Estimates for ideal, clean interfaces

α-Tl (0001)/rhombohedral CdCl2 (0001) junction / surrogate r2SCAN+rVV10 (remark: this method failed a lab check: work of separation) / work of interfacial separation 0.31 J/m²
Ba (110) on a TiO2 (001) (brookite type) substrate / surrogate r2SCAN+rVV10 (remark: this method failed a lab check: a work of adhesion's change between two substrates) / work of separation (WoS) 1.71 J/m²
hexagonal Ru2B3 (10-12)/trigonal TiS2 (0001) junction / surrogate r2SCAN+rVV10 (remark: this method failed a lab check: work of separation) / work of interfacial separation 1.39 J/m²
P63/mmc Ti2AlN(0001) on Fd-3m LuRh2(110) / surrogate r2SCAN+rVV10 / work of interfacial separation 4.89 J/m²
A15 W (100)/cubic Ca3SnO (100) junction / surrogate r2SCAN+rVV10 (remark: this method failed a lab check: work of separation) / work of interfacial separation 2.03 J/m²
tetragonal ZrSiS (001)/orthorhombic Fe3Al2Si4 (001) junction / surrogate r2SCAN+rVV10 / work of interfacial separation 1.61 J/m²
face-centered cubic Ni (100)/scheelite-type CaZnF4 (101) junction / surrogate r2SCAN+rVV10 (remark: this method failed a lab check: work of separation) / work of interfacial separation 1.14 J/m²
cubic Laves phase HfMo2 (100)/monoclinic HfSe3 (10-1) junction / surrogate r2SCAN+rVV10 (remark: this method failed a lab check: work of separation) / work of interfacial separation 3.4 J/m²
Fm-3m Ni(100) on R-3m PdCoO2(01-12) / surrogate r2SCAN+rVV10 / work of interfacial separation 3.08 J/m²
P63/mmc Ru2B3(10-11) on Pm-3m TlBr(110) / surrogate r2SCAN+rVV10 (remark: this method failed a lab check: work of separation) / work of interfacial separation 0.82 J/m²
Na (110) on a TiO2 (101) (rutile type) substrate / surrogate r2SCAN+rVV10 (remark: this method failed a lab check: a work of adhesion's change between two substrates) / work of separation (WoS) 1.2 J/m²
Fm-3m Pt(110) on Fd-3m Bi2Sn2O7(110) / surrogate r2SCAN+rVV10 (remark: this method failed a lab check: work of separation) / work of interfacial separation 1 J/m²
tetragonal SrCu2O2 (101)/trigonal GaPO4 (0001) junction / surrogate r2SCAN+rVV10 / work of interfacial separation 2.05 J/m²
tetragonal NbP (001)/tetragonal Ba2OTe (001) junction / surrogate r2SCAN+rVV10 (remark: this method failed a lab check: work of separation) / work of interfacial separation 1.17 J/m²
α-W (111)/face-centered cubic Pd (100) junction / surrogate r2SCAN+rVV10 / work of interfacial separation 4.88 J/m²
orthorhombic TlF3 (101)/cubic SrO (100) junction / surrogate r2SCAN+rVV10 / work of interfacial separation 1.61 J/m²
tetragonal AuI (001)/tetragonal Ba3TiS5 (001) junction / surrogate r2SCAN+rVV10 / work of interfacial separation 0.39 J/m²
Fm-3m La(111) on Cmc21 MoP2(010) / surrogate r2SCAN+rVV10 / work of interfacial separation 2.89 J/m²
Pnma Ir2Si(001) on Pm-3m VTc(100) / surrogate r2SCAN+rVV10 / work of interfacial separation 5.19 J/m²
hexagonal TlInS2 (0001)/tetragonal MnF2 (100) junction / surrogate r2SCAN+rVV10 / work of interfacial separation 0.24 J/m²
hexagonal V2AlC (0001)/rhombohedral LaAlO3 (11-20) junction / surrogate r2SCAN+rVV10 (remark: this method failed a lab check: work of separation) / work of interfacial separation 2.13 J/m²
I4/mcm Mo5Si3(100) on I4/mmm In(001) / surrogate r2SCAN+rVV10 / work of interfacial separation 2.48 J/m²
Cmcm CrB(010) on Fm-3m CaS(100) / surrogate r2SCAN+rVV10 (remark: this method failed a lab check: work of separation) / work of interfacial separation 1.38 J/m²
hexagonal Mg (0001)/rhombohedral RbSmS2 (10-14) junction / surrogate r2SCAN+rVV10 (remark: this method failed a lab check: work of separation) / work of interfacial separation 0.63 J/m²
fluorite-type PtIn2 (110)/hexagonal V2AlC (10-10) junction / surrogate r2SCAN+rVV10 / work of interfacial separation 1.63 J/m²
Al (001) on a fluorite-type PbF2 (110) substrate / surrogate r2SCAN+rVV10 (remark: this method failed a lab check: a work of adhesion's change between two substrates) / work of separation (WoS) 0.84 J/m²
P21/m HfTe3(001) on Pm-3m BaMoO3(110) / surrogate r2SCAN+rVV10 / work of interfacial separation 0.68 J/m²
Cu3Au-type VIr3 (111)/orthorhombic Sr2Si (100) junction / surrogate r2SCAN+rVV10 (remark: this method failed a lab check: work of separation) / work of interfacial separation 1.68 J/m²
Au(111) on Nb2O5(110) (B-type pentoxide structure) / surrogate r2SCAN+rVV10 (remark: this method failed a lab check: a work of adhesion's change between two substrates) / work of separation (WoS) 0.68 J/m²
trigonal Mg3Sb2 (10-11)/cubic PbTe (111) junction / surrogate r2SCAN+rVV10 / work of interfacial separation 0.69 J/m²
orthorhombic ZrGeTe4 (010)/cubic GaAs (110) junction / surrogate r2SCAN+rVV10 / work of interfacial separation 0.33 J/m²
Pm-3n Nb3Te(100) on P63/mmc Sr(10-10) / surrogate r2SCAN+rVV10 / work of interfacial separation 1.62 J/m²